Rough figures, taken from calculations and perturbed at random

baddeleyite-type hafnium dioxide, substitutional Sc impurity at the Hf site complexed with Li at an interstitial site | approximate DFT-HSE06 | complex binding energy (positive if bound) for neutral defects: 5.69 eV
InP (indium(III) phosphide), substitutional Sn impurity at the In site complexed with a substitutional Zn impurity at the In site | approximate DFT-HSE06 | complex binding energy (positive if bound) for Fermi level in the middle of the gap: 0.7 eV
rhombohedral LaAlO3 [R-3c], Mg on Al's site next to N on O's site | approximate DFT-HSE06 | complex binding energy (positive if bound) for (Mg<sub>Al</sub>-N<sub>O</sub>)<sup>+2</sup> formed from Mg<sub>Al</sub><sup>-1</sup> + N<sub>O</sub><sup>+3</sup>: 0.67 eV
baddeleyite (zirconium oxide), substitutional Nb impurity at the Zr site complexed with a substitutional Y impurity at the Zr site | approximate DFT-HSE06 | complex binding energy (positive if bound) for neutral defects: 3.65 eV
Si (elemental silicon), substitutional B dopant complexed with a native Si interstitial | approximate DFT-HSE06 | complex binding energy (positive if bound) for neutral defects: 1.59 eV
3C-carborundum [F-43m, #216], substitutional N impurity at the C site complexed with a substitutional N impurity at the C site | approximate DFT-HSE06 | complex binding energy (positive if bound) for Fermi level at the conduction band minimum: -0.33 eV
BN (boron nitride) [F-43m, #216], substitutional C impurity at the B site complexed with a substitutional S impurity at the N site | approximate DFT-HSE06 (remark: C_B–S_N(0) can rearrange into a lower defect; C_B–S_N can rearrange into a lower defect) | complex binding energy (positive if bound) for neutral defects: 1.97 eV
InGaZnO<sub>4</sub> (indium gallium zinc oxide) [P2/m, #10], substitutional Mg impurity at the Zn site complexed with a native O interstitial, atomically ordered alloy | approximate DFT-HSE06 | complex binding energy (positive if bound) for (Mg<sub>Zn</sub>-O<sub>i</sub>)<sup>0</sup> formed from Mg<sub>Zn</sub><sup>0</sup> + O<sub>i</sub><sup>0</sup>: -0.03 eV